Estimates from a network trained on simulations for real and hypothetical materials.

| formula | symmetry | theory | mean electron effective mass [m_e] |
|---|---|---|---|
| SbGeS3 | R-3 | ML-r2SCAN+rVV10 | 0.31 |
| C3HO6Tb | Pnma | ML-r²SCAN | 4.6 |
| Mg6Cd2SeS7 | P-4m2 | ML-r²SCAN | 0.271 |
| SrMn2P2 | I4/mmm | ML-r²SCAN | 0.65 |
| Ca10AlTi8NbSi10O50 | P-1 | ML-r²SCAN | 3.0 |
| Zn8RhTi7N16 | P1 | ML-r²SCAN | 6.3 |
| MgTi2O4 | Imma | ML-r2SCAN+U | 2.73 |
| Tl2CdCl2F2 | I4/mmm | ML-r2SCAN+rVV10 | 0.50 |
| C16H12O5Zn | P2/c | ML-r2SCAN+rVV10 | 4.7 |
| Na6VF8 | Fm-3m | ML-r2SCAN+U | 0.55 |
| SrEu(OH)2Cl2 | P3m1 | ML-r²SCAN | 0.42 |
| KLa2F7 | R-3m | ML-r²SCAN | 33 |
| PbRhF7 | P21 | ML-r²SCAN | 1.44 |
| Ca3Te2F2 | C2/m | ML-r2SCAN+rVV10 | 0.67 |
| CsHgSiTe3 | C2/m | ML-r2SCAN+rVV10 | 0.38 |
| C10H12N4O5Ag2Cd | C2/c | ML-r2SCAN+rVV10 | 3.5 |